Machine-learning estimates, not calculations

{"compound": "theta-Al2O3", "space_group": "C2/m", "system": "Li_i-Li_i complex", "method": "ML-estimated HSE06", "defect-pair binding energy for Li_i(+1) + Li_i(+1) → Li_i–Li_i(+2) [eV]": -0.4}
{"compound": "α-quartz GeO2", "space_group": "P3121", "system": "Hf on Ge's site next to Li on Ge's site", "method": "estimated HSE06", "binding energy (positive if they attract) (Hf_Ge(0) + Li_Ge(-2) → Hf_Ge–Li_Ge(-2)) [eV]": 0.72}
{"compound": "α-quartz SiO2", "system": "Ca_Si-Ga_Si pair", "method": "ML-predicted HSE06", "binding energy associated with Ca_Si(-2) + Ga_Si(-1) → Ca_Si–Ga_Si(-3) [eV]": -1.95}
{"compound": "monoclinic HfO2", "system": "interstitial O atom and the In-on-Hf substitution on neighbouring sites", "method": "estimated HSE06", "pair binding energy at total charge 0 [eV]": 0.57}